Neural-network predictions for materials that may not exist (not calculations):

Calculations on orthorhombic Sr$_{3}$PN (space group #62) with ML-DFT (r2SCAN) yield a modulus of rigidity (G) of 33 GPa.
With ML-DFT (r2SCAN), we obtain for triclinic AgZnB$_{3}$O$_{6}$ (space group #2) a static dielectric constant κ of 6.2.